Machine-learned estimates follow: all values approximate what the named method would give, and none is a calculation or measurement. Some random noise has been added.

Surrogate r2SCAN relaxed work of separation for the interface between Ru(0001) and TaB(111) (CrB structure) containing 6.6e14 Cl atoms per square centimetre (remark: not checked against measurements): 0.3 J/m².
Note on the Al3Sc(111)/ZrC(001) (rock salt structure) interface with 5.3 atoms/nm² of P (remark: this method has passed no lab check, and failed one on pairs that react): separation energy per unit area (after relaxation, impurity kept on the side that minimizes the energy) with surrogate r2SCAN+rVV10 is about 1.6 J/m².
The surrogate r2SCAN functional places the relaxed work of separation for W(110) in contact with MnP-type PtSi(111) across an interface containing 2.3 atoms of P per square nanometre (remark: not checked against measurements) at 2.5 J/m².
Evaluating the relaxed work of separation (impurity left on the energetically preferred surface) for Ru(0001) deposited over an amount of Cl equivalent to 3/4 ML on In2O3(0001) (corundum structure) (remark: not checked against measurements) with surrogate r2SCAN gives about 0.09 J/m2.
The surrogate r2SCAN prediction for the relaxed work of separation (impurity left on the energetically preferred surface) of a layer of Pb(001) on a substrate of Ta-ended TaB2(0001) (aluminium diboride structure) with 5.1 atoms of Zr per square nanometre sandwiched between them (remark: not checked against measurements) is 2.24 J/m2.
The value we adopt for the surrogate r2SCAN relaxed work of separation (impurity left on the energetically preferred surface) of HfO2(101) (tetragonal zirconia structure) covered first with a sheet density of 4.5e14 Mn atoms per cm² and then with Pd(111) (remark: not checked against measurements) is 1.5 J/m2.
If surrogate r2SCAN+rVV10 is used for an overlayer of Mo(110) on KCl(001) (rock salt structure) with B at 1/2 monolayer coverage at the buried interface (remark: this method failed a lab check: a work of adhesion's change between two substrates), the resulting relaxed work of separation (impurity left on the energetically preferred surface) is about 0.6 J/m².
For an overlayer of La(111) on B-ended aluminium diboride-type ZrB2(0001) with 1.14 ML of O at the buried interface (remark: this method has passed no lab check, and failed one on pairs that react), the interfacial work of separation at the surrogate r2SCAN+rVV10 level of theory is about 0.6 J/m2.
The surrogate r2SCAN number for the relaxed separation work of the Cr(110)/HfO2(-111) (baddeleyite structure) boundary decorated with 1.1e15 Ti atoms per square centimetre (remark: not checked against measurements) is 2.2 J/m2.
For an interface holding 7.7e14 H atoms per square centimetre between Ir(111) and Si3N4(0001) (α-silicon nitride structure) (remark: not checked against measurements), surrogate r2SCAN gives the relaxed work of separation (impurity left on the energetically preferred surface) as 0.51 J/m².
Surrogate r2SCAN+rVV10 relaxed separation energy per unit area for RuAl(110)/Al2O3(100) (β-gallia structure) with P at 1/3 monolayer coverage between film and substrate (remark: this method failed a lab check: a work of adhesion's change between two substrates): 0.6 J/m².
Within the surrogate r2SCAN+rVV10 approximation, the work of separation (relaxed separated slabs minus the joined interface, per unit area, with the impurity on its preferred side) for Pd(111)/ZnWO4(010) (wolframite structure) with Cl at 4.4 atoms per nm² between film and substrate (remark: this method failed a lab check: a work of adhesion's change between two substrates) takes the value 0.30 J/m².
Within the surrogate r2SCAN+rVV10 approximation, the work of separation for a layer of NiAl(110) on a substrate of N-ended ε-TaN-type TaN(11-21) with 7.1e14 atoms/cm² of Al sandwiched between them (remark: this method has passed no lab check, and failed one on pairs that react) takes the value 2.7 J/m2.
